- glassy Ge0.73Ti0.27O2: ML-DFT (r2SCAN) (remark: a learned potential made the glass) ε(0) 8.0
- manganese indium zirconium selenide MnInZrSe3 (Cmcm, orthorhombic): ML-DFT (r2SCAN) free-carrier plasma frequency 1.94 eV